Estimated by a model fitted to DFT

According to surrogate r²SCAN+rVV10, the Fm-3m aluminum (111)/Fm-3m nickel (110) interface has a work of separation of 4.62 J/m².

According to surrogate r²SCAN+rVV10, the I4/mmm NbPd3 (101)/F-43m zinc sulfide (110) interface (remark: this method failed a lab check: work of separation) has a work of separation of 2 J/m².

At the surrogate r²SCAN+rVV10 level, I41/amd YSi2(001) on Pmmn Ag3Sn(100) shows a work of separation of 1.57 J/m².

According to surrogate r²SCAN+rVV10, the Cmcm yttrium monosilicide (010)/Pm-3m FeNi3 (111) interface has a work of separation of 2.74 J/m².

At the surrogate r²SCAN+rVV10 level, the Fm-3m platinum (110)/Fddd RuAl2 (111) interface (remark: this method failed a lab check: work of separation) shows a work of separation of 5.11 J/m².

At the surrogate r²SCAN+rVV10 level, the R-3m RbErO2 (0001)/P63/mmc potassium phosphide (10-10) interface shows a work of separation of 0.49 J/m².

According to surrogate r²SCAN+rVV10, the Cmcm zirconium digermanide (010)/Fm-3m scandium antimonide (100) interface has a work of separation of 1.52 J/m².

At the surrogate r²SCAN+rVV10 level, the I4/mcm Zr2Ni (110)/I4/mmm tungsten disilicide (110) interface shows a work of separation of 4.09 J/m².